Machine-learning estimates, not calculations

crystal, functional, remark, result
V3B2(110) on a MoP(0001) substrate, estimated r2SCAN+rVV10, -, work of interfacial separation 5.65 J/m^2
TbHg(111) on a La10Si8O3(10-10) substrate, estimated r2SCAN+rVV10, -, work of interfacial separation 2 J/m^2
Pmmn Cu3Ge(001) on I4/mmm TiH2(101), estimated r2SCAN+rVV10, -, work of interfacial separation 1.98 J/m^2
t-HfO2(001) on a Sb2Te2Se(0001) substrate, estimated r2SCAN+rVV10, -, work of interfacial separation 0.33 J/m^2
Ti2AlN(0001) on a TaB2(0001) substrate, estimated r2SCAN+rVV10, -, work of interfacial separation 7.23 J/m^2
LaInO3(100) on a NaLuS2(10-14) substrate, estimated r2SCAN+rVV10, -, work of interfacial separation 1.07 J/m^2
Co2MnSn(100) on a Ta2Se(001) substrate, estimated r2SCAN+rVV10, -, work of interfacial separation 1.57 J/m^2
NiTe2(0001) on a Gd3BiO3(20-1) substrate, estimated r2SCAN+rVV10, this method failed a lab check: work of separation, work of interfacial separation 1.33 J/m^2
Gd2BiO2(001) on a Fe4N(111) substrate, estimated r2SCAN+rVV10, -, work of interfacial separation 3.09 J/m^2
Cu2SnTe3(121) on a monoclinic MoO2(010) substrate, estimated r2SCAN+rVV10, -, work of interfacial separation 0.6 J/m^2
Y2BiO2(101) on a Co2MnSi(111) substrate, estimated r2SCAN+rVV10, -, work of interfacial separation 2.15 J/m^2
ZnAl2O4(110) on a Sr2Ta2O7(010) substrate, estimated r2SCAN+rVV10, -, work of interfacial separation 1.16 J/m^2
ThGe(100) on an YCu5(0001) substrate, estimated r2SCAN+rVV10, -, work of interfacial separation 2.41 J/m^2
Nb5N6(10-12) on a Ca2GeO4(100) substrate, estimated r2SCAN+rVV10, this method failed a lab check: work of separation, work of interfacial separation 1.45 J/m^2
BaF2(110) with a CuPd(110) overlayer, estimated r2SCAN+rVV10, this method failed a lab check: a work of adhesion's change between two substrates, work of separation (WoS) 0.49 J/m^2
Y2BiO2(001) on a K2Se(111) substrate, estimated r2SCAN+rVV10, this method failed a lab check: work of separation, work of interfacial separation 0.32 J/m^2
R-3m RbSmSe2(10-14) on F-43m ZrCoBi(110), estimated r2SCAN+rVV10, -, work of interfacial separation 0.97 J/m^2
LiCl(001) with a Cu(111) overlayer, estimated r2SCAN+rVV10, this method failed a lab check: a work of adhesion's change between two substrates, work of separation (WoS) 0.37 J/m^2
Rh(111) on TaN-ended TaN(0001) (ε-TaN structure), estimated r2SCAN+rVV10, "this method has passed no lab check, and failed one on pairs that react", work of separation (WoS) 3.18 J/m^2
AgCl(110) on a CaZrO3(100) substrate, estimated r2SCAN+rVV10, -, work of interfacial separation 1.24 J/m^2
MoN(10-10) on a tetragonal BaTiO3(100) substrate, estimated r2SCAN+rVV10, this method failed a lab check: work of separation, work of interfacial separation 2.32 J/m^2
Ag(100) on an YNiSb(110) substrate, estimated r2SCAN+rVV10, this method failed a lab check: work of separation, work of interfacial separation 1.8 J/m^2
R-3m YOF(0001) on P-3m1 SnSe2(0001), estimated r2SCAN+rVV10, -, work of interfacial separation 0.38 J/m^2
Fm-3m SrCl2(111) on R-3m RbLuSe2(0001), estimated r2SCAN+rVV10, -, work of interfacial separation 0.19 J/m^2